Neural-network predictions for real and hypothetical materials:

ML-DFT-r2SCAN run on Al3Fe8SiNi12 (C2) finished: electronic DOS at the Fermi energy = 0.586 per eV per atom
ML-DFT-r2SCAN run on La3Rh2Pt (R-3c) finished: electronic DOS at the Fermi energy = 0.440 per eV per atom
ML-DFT-r2SCAN run on Al6ZnInNi5Ir (Cmcm, No. 63) finished: electronic DOS at the Fermi energy = 0.296 per eV per atom
ML-DFT-r2SCAN run on Ti2Nb6Rh (C2/m, No. 12) finished: electronic DOS at the Fermi energy = 1.12 per eV per atom
ML-r2SCAN+rVV10 run on FeMo3Te3 (P6_3/m, No. 176) finished: electronic DOS at the Fermi energy = 0.186 per eV per atom
ML-DFT-r2SCAN run on Y3Pd3InSn2 (Amm2, No. 38) finished: electronic DOS at the Fermi energy = 0.419 per eV per atom
ML-DFT-r2SCAN run on BaCaZn4 (Imm2, No. 44) finished: electronic DOS at the Fermi energy = 0.547 per eV per atom
ML-r2SCAN+rVV10 run on KIn3Cu2BiSe8 (R3m, No. 160) finished: electronic DOS at the Fermi energy = 0.319 per eV per atom
ML-DFT-r2SCAN run on Ba2Pt6AlGe (C2/m, No. 12) finished: electronic DOS at the Fermi energy = 0.302 per eV per atom
ML-DFT-r2SCAN run on Ti5VRe4GeN5 (P-6m2, No. 187) finished: electronic DOS at the Fermi energy = 0.415 per eV per atom
ML-DFT-r2SCAN run on Cr3Co (P-1, No. 2) finished: electronic DOS at the Fermi energy = 0.488 per eV per atom
ML-DFT-r2SCAN run on LaRu4Ge6 (I-42m, No. 121) finished: electronic DOS at the Fermi energy = 0.470 per eV per atom
ML-DFT-r2SCAN run on MoReB (Fmmm, No. 69) finished: electronic DOS at the Fermi energy = 0.586 per eV per atom
ML-DFT-r2SCAN run on NiPtSi2 (P2_1/m, No. 11) finished: electronic DOS at the Fermi energy = 0.313 per eV per atom
ML-DFT-r2SCAN run on Ba2Al2Cu (I4/mmm, No. 139) finished: electronic DOS at the Fermi energy = 0.503 per eV per atom
ML-DFT-r2SCAN run on Ca3Zn3InC2 (P-62m, No. 189) finished: electronic DOS at the Fermi energy = 0.359 per eV per atom